Estimates for ideal, clean interfaces

estimated r2SCAN+rVV10 gives C2/m titanium monoxide (20-1) deposited on Fm-3m yttrium monoselenide (100) an interface separation energy of 0.88 J/m2. estimated r2SCAN+rVV10 gives P-4m2 InGaSb2(100) [zincblende (110)] deposited on Fd-3m magnesium aluminate (110) an interface separation energy of 0.59 J/m2.